Estimates, from a fitted model

For each compound: ML-estimated fundamental gap [eV]; ML-estimated enthalpy of formation ΔH_f [eV atom⁻¹]; ML-estimated electronic dielectric constant; ML-estimated volume per atom [Å³ per atom]; ML-estimated thermal conductivity λ [W/(m K)]
RbAuF3: 1.89, -1.81, 4.7, 18.3, 1.9
GaH$_{11}$PdO$_{10}$: 2.95, -1.05, 3.1, 8.2, 2.0
Nd$_{3}$BMoS$_{9}$: 1.97, -1.53, 6.7, 22, 1.1
BaHoCuSe$_{3}$: 1.98, -1.79, 6.4, 25, 1.2
Ba(LiSe)$_{2}$: 3.31, -1.80, 4.8, 24, 2.1
Pb$_{0.4}$Ca$_{0.3}$Sr$_{0.27}$Ba$_{0.03}$MoO$_{4}$ (I4$_{1}$/a): 3.62, -2.30, 4.3, 14.3, 1.9
Cs$_{2}$Be$_{3}$S$_{4}$: 4.30, -1.34, 3.9, 23, 1.8
SePBr: 2.37, -0.28, 6.2, 28, 2.0
Ba$_{4.3}$Sr$_{0.7}$Ir$_{2}$O$_{9}$: 0.34, -2.31, 5.5, 16.1, 1.3
YZnO$_{3}$: 3.93, -2.81, 3.7, 12.7, 6.8
GaCuPO5: 3.35, -2.07, 2.9, 12.0, 3.8
Tb$_{0.35}$Y$_{0.65}$FeAsO: 0.25, -1.94, 13, 15.8, 2.9
SrGe$_{4}$As$_{2}$Ir$_{4}$: 0.48, -0.52, 18, 17.7, 4.2
TlGaO$_{2}$: 3.16, -1.57, 4.6, 15.9, 2.6
La$_{0.9979}$Co$_{0.0021}$N: 1.35, -1.61, 11, 18.3, 5.2
PbTe0.83S0.17: 0.30, -0.37, 28, 32, 1.4
Bi$_{1.96}$Sb$_{0.04}$Se$_{3}$: 0.39, -0.28, 22, 28, 1.0
Fe$_{0.9}$Cd$_{0.1}$Se: 0.93, -0.39, 9, 20, 2.1
Cs3Sb2Br5.09I3.91: 2.22, -1.15, 5.0, 41, 0.29
LiGaSn$_{2}$Te$_{4}$S$_{2}$: 1.31, -0.53, 7.6, 30, 0.8
Ag$_{3}$GeTe$_{3}$: 0.70, -0.12, 13, 27, 0.30
Li$_{2}$Cd(SiSe$_{3}$)$_{2}$: 2.92, -0.86, 5.5, 24, 1.3
Ba$_{3}$Si(BiSe$_{4}$)$_{2}$: 1.16, -1.24, 8, 30, 0.41
Ga1.75P0.25Se0.15: 1.06, -0.21, 14, 21, 5.1
Ag6O7SiTi: 1.97, -1.39, 4.9, 13.7, 1.0
VFeGe$_{3}$O$_{10}$: 2.60, -1.94, 3.8, 12.7, 3.6
N0.92O0.08: 4.90, 0.54, 2.3, 15.1, 1.7
In0.73Ga0.3Sb0.27P0.7: 1.10, -0.30, 11, 26, 5.4
K0.98Cs0.02Cr3O8: 1.39, -1.95, 4.2, 14.9, 2.3
Bi$_{2}$Te$_{2.86}$Se$_{0.14}$: 0.19, -0.17, 34, 34, 1.2
Cd$_{2}$AlVO$_{6}$ (Cmc2$_{1}$): 3.13, -2.26, 4.0, 12.2, 2.5
LiI$_{0.98}$Br$_{0.02}$: 5.99, -1.42, 3.7, 27, 1.0